Machine-learning estimates, not calculations

| crystal | theory | remark | work of separation [J/m²] |
|---|---|---|---|
| C2/c Ta6S(001)/Pnma Ni2Ge(001) stack | ML-predicted r²SCAN+rVV10 | - | 5.14 |
| P-4m2 Si3Ge(110) [diamond structure (100)] on Fd-3m CoAl2O4(100) | ML-predicted r²SCAN+rVV10 | - | 2.44 |
| R-3c LaCuO3(01-12) on P63/mmc PtSb(10-10) | ML-predicted r²SCAN+rVV10 | - | 2 |
| I4_1md NbP(101)/I-42d CuInTe2(103) stack | ML-predicted r²SCAN+rVV10 | this method failed a lab check: work of separation | 1.98 |
| P63/mmc K3P(10-10) on Fm-3m BaF2(111) | ML-predicted r²SCAN+rVV10 | - | 0.23 |
| Pnnm CuSe2(010)/P6_3/mmc TaS2(0001) stack | ML-predicted r²SCAN+rVV10 | - | 0.33 |
| Pm-3m Ca3SnO(110)/Pm-3m BaSnO3(110) stack | ML-predicted r²SCAN+rVV10 | - | 1.54 |
| I4/mcm Nb5Ge3(101)/Pm-3m TbHg(110) stack | ML-predicted r²SCAN+rVV10 | - | 2.73 |
| P6_3/mmc Nb4AlC3(0001)/Pm-3m VIr3(100) stack | ML-predicted r²SCAN+rVV10 | - | 6.23 |
| Im-3m Li(110)/Pmmn Cu3Ge(100) stack | ML-predicted r²SCAN+rVV10 | - | 1.91 |
| F-43m ZnTe(100)/P-4m2 InGaAs2(001) [zincblende (100)] stack | ML-predicted r²SCAN+rVV10 | - | 1.09 |
| Pm-3m RuAl(110)/Fm-3m TiC(100) stack | ML-predicted r²SCAN+rVV10 | - | 3.48 |